Output of a DFT surrogate for known or invented materials

We ran ML-r2SCAN with HSE06 band edges on the interface between TiSb and c-BN(001) (remark: this method failed a lab check) and found that its electron injection barrier is 2.97 eV.
We ran ML-r2SCAN with HSE06 band edges on the interface between Ca₅Au₂ and GaSb(110) (remark: this method failed a lab check) and found that its electron injection barrier is 0.26 eV.
When the interface between Ir₂P and 6H-SiC(000-1) is calculated with ML-r2SCAN with HSE06 band edges (remark: this method failed a lab check), the electron injection barrier is 0.91 eV.
We ran ML-r2SCAN with HSE06 band edges on TaV2 on AlN(10-10) (remark: this method failed a lab check) and found that its electron injection barrier is 2.47 eV.
We ran ML-r2SCAN with HSE06 band edges on the interface between VN and GaP(110) (remark: this method failed a lab check) and found that its electron injection barrier is 1.28 eV.
When Zr2Si on InGaP2(110) is calculated with ML-r2SCAN with HSE06 band edges (remark: this method failed a lab check), the electron injection barrier is 0.77 eV.
We ran ML-r2SCAN with HSE06 band edges on the interface between Ba and GaN(10-10) (remark: this method failed a lab check) and found that its electron injection barrier is 0.92 eV.
When the interface between TiPdGe and CdS(0001) is calculated with ML-r2SCAN with HSE06 band edges (remark: this method failed a lab check), the electron injection barrier is -0.12 eV.
We ran ML-r2SCAN with HSE06 band edges on HfRu on SiGe(110) (remark: this method failed a lab check) and found that its electron injection barrier is 0.57 eV.
When the interface between Ta₅Si₃ and β-Ga₂O₃(001) is calculated with ML-r2SCAN with HSE06 band edges (remark: this method failed a lab check), the electron injection barrier is 0.28 eV.
We ran ML-r2SCAN with HSE06 band edges on ZrVSi on N-terminated diamond(001) (remark: this method failed a lab check) and found that its electron injection barrier is 3.43 eV.
We ran ML-r2SCAN with HSE06 band edges on Mo3Ge on α-Ga2O3(0001) (remark: this method failed a lab check) and found that its electron injection barrier is 0.87 eV.
When the interface between TaNi₂ and c-BN(110) is calculated with ML-r2SCAN with HSE06 band edges (remark: this method failed a lab check), the electron injection barrier is 3.08 eV.
When the interface between NiBi₂ and ZnS(001) is calculated with ML-r2SCAN with HSE06 band edges (remark: this method failed a lab check), the electron injection barrier is 1.54 eV.
When the interface between PdBi₂ and GaN(10-10) is calculated with ML-r2SCAN with HSE06 band edges (remark: this method failed a lab check), the electron injection barrier is 1.22 eV.
We ran ML-r2SCAN with HSE06 band edges on the interface between La₂Sn₅ and InAs(110) (remark: this method failed a lab check) and found that its electron injection barrier is -0.51 eV.
We ran ML-r2SCAN with HSE06 band edges on the interface between TaNi₂ and GaAs(001) (remark: this method failed a lab check) and found that its electron injection barrier is 0.67 eV.
When Nb4N5 on AlP(001) is calculated with ML-r2SCAN with HSE06 band edges (remark: this method failed a lab check), the electron injection barrier is 0.81 eV.
We ran ML-r2SCAN with HSE06 band edges on the interface between Rh₂Sn and Ga₂AsP(001) (remark: this method failed a lab check) and found that its electron injection barrier is 1.16 eV.
We ran ML-r2SCAN with HSE06 band edges on the interface between TiCu and AlP(001) (remark: this method failed a lab check) and found that its electron injection barrier is 0.50 eV.
We ran ML-r2SCAN with HSE06 band edges on the interface between Ti₃Au and SiGe(110) (remark: this method failed a lab check) and found that its electron injection barrier is 0.55 eV.
We ran ML-r2SCAN with HSE06 band edges on the interface between Sc₃In and AlGaN₂(0001) (remark: this method failed a lab check) and found that its electron injection barrier is 1.39 eV.
When the interface between Ni₃B and AlN(10-10) is calculated with ML-r2SCAN with HSE06 band edges (remark: this method failed a lab check), the electron injection barrier is 2.80 eV.
When the interface between NiB and InP(110) is calculated with ML-r2SCAN with HSE06 band edges (remark: this method failed a lab check), the electron injection barrier is 0.27 eV.
We ran ML-r2SCAN with HSE06 band edges on the interface between Ni₂In₃ and O-terminated diamond(001) (remark: this method failed a lab check) and found that its electron injection barrier is 3.38 eV.
When the interface between MoB and AlAs(110) is calculated with ML-r2SCAN with HSE06 band edges (remark: this method failed a lab check), the electron injection barrier is 0.72 eV.
We ran ML-r2SCAN with HSE06 band edges on the interface between MoNi₄ and InP(001) (remark: this method failed a lab check) and found that its electron injection barrier is 0.38 eV.
We ran ML-r2SCAN with HSE06 band edges on Mo2B on Ge(110) (remark: this method failed a lab check) and found that its electron injection barrier is 0.49 eV.
We ran ML-r2SCAN with HSE06 band edges on the interface between NiB and Si(001), with interfacial Sn (remark: this method failed a lab check) and found that its electron injection barrier is 0.51 eV.
We ran ML-r2SCAN with HSE06 band edges on the interface between Zr₂Cu and Ge(001) (remark: this method failed a lab check) and found that its electron injection barrier is 0.43 eV.
When the interface between Lu and Si(111), with interfacial Ir is calculated with ML-r2SCAN with HSE06 band edges (remark: this method failed a lab check), the electron injection barrier is 0.27 eV.
When Ru on SiGe(110) is calculated with ML-r2SCAN with HSE06 band edges (remark: this method failed a lab check), the electron injection barrier is 0.65 eV.